Estimates, from a fitted model

# ML-estimated bandgap [electronvolts]; ML-estimated bulk modulus [GPa]; ML-estimated Debye temperature [kelvin]
K₃DyCl₆: 6.3 16.8 194
Na₂CuNiW₃S₉: 0.9 51 243
NaInSnTe₀.₆₃S₃.₃₇: 2.2 21.9 182
ZnBi₂Pb₂Se₇S: 0.80 37.5 162
Hg₃P₀.₀₅As₀.₉₅Se₄I: 2.1 26.5 133
Hf0.5Ti0.5Se2: 0.31 39.2 208
Ag₂CdGeS₁.₈₇Se₂.₁₃: 1.8 51 195
K₂VHO₄: 3.8 29.8 295
AlAs₀.₉₆P₀.₀₄O₄: 6.4 33.2 383
K2LiSbCl6: 3.4 16.9 193
Al₀.₈₅Ga₀.₁₅As₀.₈₃Sb₀.₁₇: 1.8 71 356
Lu₂Te₃: 1.2 39.4 184
BaCdGd₂S₅: 2.4 63 254
I-42d AgCr0.01In0.99Se2: 1.2 44.7 167
HgBr₂O₆: 4.2 22.2 183
BaGeMgSe4: 2.5 30.2 204